| Crystal | Theory | Specific mass [g cm⁻³] |
|---|---|---|
| amorphous Al93Ta7 oxide | an ML model of a learned potential | 3.49 |
| glassy Sb<sub>26</sub>Ge<sub>18</sub>Te<sub>43</sub>Se<sub>13</sub> | an ML model of a learned potential | 5.63 |
| amorphous La39Si37Al17Ti7 oxide | an ML model of a learned potential | 4.24 |
| glassy Al<sub>0.51</sub>Si<sub>0.3</sub>La<sub>0.19</sub>O<sub>1.37</sub>N<sub>0.187</sub> | an ML model of a learned potential | 3.61 |
| amorphous Si74Y26 oxynitride with 40% N | an ML model of a learned potential | 3.42 |
| amorphous As11Si13Se76 | an ML model of a learned potential | 3.72 |
| amorphous Se79Y21 oxide | an ML model of a learned potential | 3.86 |
| glassy 55.1La<sub>2</sub>O<sub>3</sub>–30.5SiO<sub>2</sub>–14.4Al<sub>2</sub>O<sub>3</sub> (mol%) | an ML model of a learned potential | 5.20 |
| amorphous As36Ga30S34 | an ML model of a learned potential | 3.95 |
| amorphous Ge15Si19Ga6Se60 | an ML model of a learned potential | 3.81 |
| glassy Sb<sub>27</sub>Te<sub>73</sub> | an ML model of a learned potential | 6.09 |
| glassy Ge<sub>35</sub>Al<sub>14</sub>S<sub>51</sub> | an ML model of a learned potential | 3.19 |
| amorphous Y69Te28Sr3 oxide | an ML model of a learned potential | 4.98 |
| amorphous Si69Sc22Ti9 oxynitride with 17% N | an ML model of a learned potential | 2.74 |
| glassy Si<sub>0.47</sub>Y<sub>0.4</sub>Ta<sub>0.13</sub>O<sub>1.333</sub>N<sub>0.354</sub> | an ML model of a learned potential | 4.56 |
| glassy 42.9Al<sub>2</sub>O<sub>3</sub>–25.7MgO–18.6SiO<sub>2</sub>–12.9SrO (mol%) | an ML model of a learned potential | 2.98 |
| glassy Sb<sub>19</sub>Sn<sub>17</sub>Te<sub>64</sub> | an ML model of a learned potential | 6.02 |
| amorphous Si96Ta4 oxynitride with 25% N | an ML model of a learned potential | 2.73 |
| glassy Si<sub>0.7</sub>Mg<sub>0.25</sub>Sc<sub>0.05</sub>O<sub>1.15</sub>N<sub>0.383</sub> | an ML model of a learned potential | 2.68 |
| glassy Si<sub>17</sub>As<sub>12</sub>Te<sub>71</sub> | an ML model of a learned potential | 4.91 |
| glassy Sb<sub>28</sub>S<sub>72</sub> | an ML model of a learned potential | 3.56 |
| amorphous Sb14Te86 | an ML model of a learned potential | 6.05 |
| glassy La<sub>0.59</sub>Si<sub>0.33</sub>Al<sub>0.08</sub>O<sub>1.473</sub>N<sub>0.128</sub> | an ML model of a learned potential | 5.06 |
| glassy S<sub>14</sub>Ge<sub>17</sub>Te<sub>69</sub> | an ML model of a learned potential | 5.06 |
| glassy Sb<sub>21</sub>Ge<sub>7</sub>Se<sub>72</sub> | an ML model of a learned potential | 4.77 |
| glassy Mg<sub>0.41</sub>Si<sub>0.41</sub>La<sub>0.18</sub>O<sub>1.128</sub>N<sub>0.248</sub> | an ML model of a learned potential | 3.67 |
| amorphous In56La38Ti6 oxynitride with 26% N | an ML model of a learned potential | 5.35 |
| glassy Ga<sub>0.92</sub>Ti<sub>0.08</sub>O<sub>1.384</sub>N<sub>0.104</sub> | an ML model of a learned potential | 4.32 |
| glassy Ga<sub>12</sub>Ge<sub>8</sub>Se<sub>40</sub>Te<sub>40</sub> | an ML model of a learned potential | 4.93 |
| glassy 86.6SiO<sub>2</sub>–10.3MgO–3.1Ta<sub>2</sub>O<sub>5</sub> (mol%) | an ML model of a learned potential | 2.55 |
| amorphous Al45Si34Mo21 oxide | an ML model of a learned potential | 2.93 |
| glassy 54.5SiO<sub>2</sub>–21.7Y<sub>2</sub>O<sub>3</sub>–18.2Al<sub>2</sub>O<sub>3</sub>–5.6TiO<sub>2</sub> (mol%) | an ML model of a learned potential | 3.42 |